| crystal | space group | theory | heat of formation [eV per atom] |
|---|---|---|---|
| BiPtO4 | P2 | ML-PBEsol | -0.8 |